# A fitted model's guesses for real and hypothetical materials (not calculations)

We ran ML-DFT (r2SCAN) on Ga4Al2Ca3 (space group C2/m) and found that its abs. cross section per particle volume (small sphere in water, 400–700 nm) is 12.7 μm²/μm³.